# Neural-network predictions for materials that may not exist

ML-r2SCAN+rVV10 run on cubic SiC₂N₄(110)/monoclinic Cu₂SiS₃(010) stack (remark: this method failed a lab check) finished: interfacial work of separation = 0.49 J/m2
ML-r2SCAN+rVV10 with HSE06 band edges run on tetragonal AlInP₂(112) [zincblende (110)] deposited on cubic Si(110) finished: valence band offset ΔEv (positive if lower in the substrate) = -0.59 eV
ML-DFT-r2SCAN run on monoclinic In₂LiN₅Si₂ (No. 4), C-for-N substitution (remark: further charges may be stable) finished: acceptor level (-/0) above Ev = 1.46 eV
ML-DFT-r2SCAN run on trigonal Fe₁₂NaSb₆ (No. 162) finished: G-modulus = 24.8 GPa